Surrogate-model predictions

estimated HSE06 gives an interstitial F atom next to substitutional S on the P site in zinc-blende InP a binding energy (positive if they attract) (between neutral defects) of 1.6 eV.